Machine-learning estimates, not calculations

SiC (space group P63mc), Y migration by the vacancy mechanism, 4H, on Si's site, paired with a vacancy of Si, charge +1; ML-predicted r2SCAN meta-GGA; migration barrier: 5.79 eV
monoclinic ZrO2, K-Si pair (K(Zr)–Si(O)); ML-predicted HSE06 hybrid DFT (remark: shallow levels aren't counted); transition level ε(−4/−5) measured from the VBM: 4.3 eV
wurtzite AlN, Cl-Mg pair (Cl(N)–Mg(Al)); surrogate HSE06 hybrid DFT; pair binding energy (neutral pair from neutral constituents, isolated defects minus complex): 5.16 eV
CaF2 (space group Fm-3m), Ni-C pair (Ni(Ca)–C(i)); ML-estimated HSE06 hybrid DFT; pair binding energy ((Ni(Ca)-C(i))′′′ formed from Ni(Ca)′′ + C(i)′, isolated defects minus complex): 0.47 eV
beta-Ga2O3 (space group C2/m), Al on Ga's site next to interstitial N; estimated HSE06 hybrid DFT (remark: shallow levels aren't counted); transition level ε(0/−1) measured from the VBM: 2.82 eV
hexagonal BN (space group P63/mmc), diffusion of interstitial Au, q=0; surrogate r2SCAN meta-GGA; migration barrier: 0.19 eV
wurtzite GaN (space group P63mc), In on Ga's site next to Ti on Ga's site; surrogate HSE06 hybrid DFT; pair binding energy ((In(Ga)-Ti(Ga))× formed from In(Ga)× + Ti(Ga)×, isolated defects minus complex): 0.05 eV
monoclinic HfO2 (space group P21/c), Cu on Hf's site next to Sn on Hf's site; ML-predicted HSE06 hybrid DFT (remark: shallow levels aren't counted); transition level ε(−3/−5) measured from the VBM: 4.99 eV